- GeNb2O6 in C2/c: ML-hybrid DFT (HSE06) electronic permittivity 5.51